Surrogate-model predictions

monoclinic HfO2 (space group P21/c), Te_O substitution beside F at an O site
functional: surrogate HSE06
remark: shallow levels aren't counted
charge transition level (+1/-1) below the conduction band minimum: 0.63 eV

zinc-blende BAs, Cl on As's site next to interstitial Li
functional: estimated HSE06
remark: shallow levels aren't counted
+1/-1 thermodynamic level below the CBM: 0.13 eV

InGaZnO4 (space group P2/m), first-neighbour pair formed by one Zr atom in place of a host In atom and substitutional Be on the Ga site, an ordered alloy
functional: ML-HSE06
remark: shallow levels aren't counted
transition level below conduction band (+1/0): 2.52 eV

monoclinic ZrO2, vacancy on the O sublattice and one F atom in an interstitial position side by side
functional: ML-HSE06
remark: shallow levels aren't counted
energy of the +2/+1 transition below the conduction band bottom: 4.66 eV

zinc-blende GeSi (space group #216), pair made of vanadium at an interstitial site and Si-site Sb, chemically ordered alloy
functional: surrogate HSE06
remark: shallow levels aren't counted
charge-state transition level (2+/+) under the CBM: 0.53 eV

tetragonal rutile tin dioxide, complex formed by a Se-for-O substitution and the vanadium interstitial
functional: ML-HSE06
remark: shallow levels aren't counted
(2+/+) CTL below the CBM: 0.51 eV

hafnon (HfSiO4), As_Hf-Cd_Hf complex
functional: ML-predicted HSE06
remark: shallow levels aren't counted
ε(0/-1) measured down from the conduction band edge: 6.25 eV

zinc-blende GaP (space group F-43m), Ga on P's site next to Zr on Ga's site
functional: estimated HSE06
remark: shallow levels aren't counted
energy of the +1/0 transition below the conduction band bottom: 1.74 eV

α-quartz SiO2 (space group P3221), Mg on Si's site next to Se on O's site
functional: estimated HSE06
remark: shallow levels aren't counted
transition level below conduction band (-1/-2): 3.04 eV

h-BN, one C atom in place of a host B atom paired with one In atom in place of a host B atom at nearest-neighbour distance
functional: estimated HSE06
remark: shallow levels aren't counted
ε(-1/-2) measured down from the conduction band edge: 0.03 eV

cubic Sc2O3, one Al atom in place of a host Sc atom with a single Re atom replacing Sc as its nearest neighbour
functional: estimated HSE06
remark: shallow levels aren't counted
transition level below conduction band (+3/+2): 4.2 eV

rutile TiO2, Ca on Ti's site next to Zr on Ti's site
functional: ML-HSE06
remark: shallow levels aren't counted
charge transition level (0/-2) below the conduction band minimum: 2.83 eV

wurtzite GaN, Sr occupying one Ga site immediately neighbouring H at an interstitial site
functional: ML-predicted HSE06
remark: shallow levels aren't counted
+1/0 thermodynamic level below the CBM: 2.99 eV

4H-SiC (space group P63mc), vanadium (V, which isn't a vacancy) on Si's site next to interstitial Cl
functional: surrogate HSE06
remark: shallow levels aren't counted
(0/2−) charge transition level below the CBM: 0.28 eV

CuAu-I ordered InGaAs2 (space group P-4m2), P at a site normally held by As directly beside an interstitial Mn atom, an ordered alloy
functional: surrogate HSE06
remark: shallow levels aren't counted
charge transition level (+2/+1) below the conduction band minimum: 0.42 eV

diamond cubic Si (space group Fd-3m), nearest-neighbor pair of a Na_i interstitial and a bismuth atom occupying a silicon site
functional: ML-predicted HSE06
remark: shallow levels aren't counted
ε(+1/0) measured down from the conduction band edge: 0.19 eV